Predictions of a model fitted to DFT for known or invented materials:

Crystal; Space group; Functional; Predicted energy gap including spin-orbit interaction [eV]
YMg2ScTe2Se3; P-3m1, trigonal; ML-HSE06; 1.71